Estimates, from a fitted model

# ML-estimated Debye temperature [kelvins]; ML-estimated Young's modulus [GPa]; ML-estimated volume per atom [Å³]; ML-estimated ΔH_f [eV/atom]
SmTc2Si2 390 210 17.10 -0.68
Hf3Co62B14 450 230 10.39 -0.19
MnNiSn 310 110 17.33 -0.22
Ti3Al0.72Ga0.28 470 150 16.75 -0.28
Ba2EuPtO6 310 130 14.99 -2.51
NbAlPt2 210 150 15.42 -0.80
Ca0.09Pb3Pt0.91 130 49 25.5 -0.21
Au0.57Pt0.43Te2 190 66 26.1 -0.16
Hf6Mn2P5 370 240 16.29 -1.17
Re7Hf2.55La0.45 (space group P63/mmc, hexagonal) 250 210 17.19 -0.30
YbNd2Si3Rh 290 130 21.1 -0.92
PrAlCo2 290 100 17.35 -0.32
Ti0.25Zr0.75NiSb 330 160 17.75 -0.73
Ti1.56Hf0.44Sr2O6 500 260 12.25 -3.50
CrN2 1000 602 7.92 -0.38
Na3Cu2SbO6 450 130 11.35 -1.55